Estimated by a model fitted to DFT

According to ML-estimated r²SCAN+rVV10, gadolinium antimonide (100) deposited on barium sulfide (100) (remark: this method failed a lab check: work of separation) has an ideal work of separation of 1.12 J/m2.
At the ML-estimated r²SCAN+rVV10 level, platinum(II) sulfide (001) deposited on strontium peroxide (001) shows an ideal work of separation of 0.36 J/m2.
According to ML-estimated r²SCAN+rVV10, cerium(001)/B-terminated hafnium diboride (0001) (aluminium diboride structure) (remark: this method has passed no lab check, and failed one on pairs that react) has an ideal work of separation of 5.06 J/m2.
According to ML-estimated r²SCAN+rVV10, ScAlN2(010) [wurtzite (10-10)] deposited on tin(IV) fluoride (001) has an ideal work of separation of 1.22 J/m2.